Estimated by a model fitted to DFT

bixbyite In2O3, Mo in place of one In atom beside substitutional Cl on the O sublattice / ML-estimated HSE06 / fixed-charge binding energy for Cl_O(+1) + Mo_In(+2) → Cl_O–Mo_In(+3) -0.97 eV